| crystal | functional | interfacial energy [J/m²] |
|---|---|---|
| Sn in contact with ZnO(101̄0) | ML-r2SCAN meta-GGA | 0.75 |